Surrogate-model predictions

Compound & Symmetry & Case & Method & Result \\
\hline
β-Ga2O3 & C2/m & Mo on Ga's site next to interstitial N & ML-predicted HSE06 & association energy (positive if bound) for Mo_Ga^{••} + N_i^{•} → (Mo_Ga-N_i)^{•••} -0.62 eV \\
corundum (alumina) & - & Br atom occupying an O lattice site complexed with a Zn atom occupying an Al lattice site & surrogate HSE06 & association energy (positive if bound) for n-type limit, EF = Ec 0.26 eV \\
2H-molybdenum disulfide & - & Re atom occupying a Mo lattice site complexed with a Cu interstitial defect & ML-HSE06 & association energy (positive if bound) for neutral defects 0.47 eV \\
baddeleyite-type hafnium oxide & - & B atom occupying a Hf lattice site complexed with a Lu atom occupying a Hf lattice site & estimated HSE06 & association energy (positive if bound) for neutral defects 1.39 eV \\
monoclinic zirconia & - & As atom occupying a Zr lattice site complexed with a Cl interstitial defect & ML-HSE06 & association energy (positive if bound) for As_Zr′ + Cl_i^{×} → (As_Zr-Cl_i)′ 0.72 eV \\
wurtzite gallium nitride & - & Ga vacancy complexed with a N self-interstitial & ML-estimated HSE06 & association energy (positive if bound) for p-type limit, EF = Ev 3.54 eV \\
w-aluminum nitride & - & Mn atom occupying an Al lattice site complexed with a Re atom occupying an Al lattice site & surrogate HSE06 & association energy (positive if bound) for Mn_Al′ + Re_Al′ → (Mn_Al-Re_Al)′′ 0 eV \\
ordered Hf0.5Zr0.5O2 & Pc & Al atom occupying a Hf lattice site complexed with a S atom occupying an O lattice site, alloy in an ordered configuration & ML-estimated HSE06 & association energy (positive if bound) for Al_Hf′ + S_O^{••} → (Al_Hf-S_O)^{•} 1.79 eV \\
alpha-quartz silica & P3221 & Fe atom occupying a Si lattice site complexed with a K atom occupying a Si lattice site & ML-estimated HSE06 & association energy (positive if bound) for Fe_Si′ + K_Si′ → (Fe_Si-K_Si)′′ 0.77 eV \\
CuAu-type In0.5Ga0.5As & - & Li atom occupying a Ga lattice site complexed with the Ga vacancy, alloy in an ordered configuration & ML-HSE06 & association energy (positive if bound) for Li_Ga^{×} + V_Ga′ → (Li_Ga-V_Ga)′ 0.87 eV \\
cassiterite (tin dioxide) & - & Ca atom occupying a Sn lattice site complexed with a Mg atom occupying a Sn lattice site & ML-predicted HSE06 & association energy (positive if bound) for Ca_Sn′′ + Mg_Sn′ → (Ca_Sn-Mg_Sn)′′′ -0.13 eV \\
h-BN & P63/mmc & N on B's site next to Sc on B's site & surrogate HSE06 & association energy (positive if bound) for N_B^{×} + Sc_B^{×} → (N_B-Sc_B)^{×} 1.02 eV \\
3C-silicon carbide & - & C on the Si site complexed with a Pd atom occupying a C lattice site & surrogate HSE06 & association energy (positive if bound) for p-type limit, EF = Ev 2.33 eV \\
zinc-blende gallium arsenide & F-43m & Al atom occupying a Ga lattice site complexed with a C atom occupying a Ga lattice site & surrogate HSE06 & association energy (positive if bound) for neutral defects 0.05 eV \\
rutile GeO2 & P42/mnm & Y on Ge's site next to interstitial vanadium (V, which isn't a vacancy) & ML-HSE06 & association energy (positive if bound) for neutral defects 3.7 eV \\
ceria (CeO2) & Fm-3m & Sb on Ce's site next to interstitial N & ML-predicted HSE06 & association energy (positive if bound) for Sb_Ce^{•} + N_i^{•••} → (Sb_Ce-N_i)^{••••} 0.5 eV \\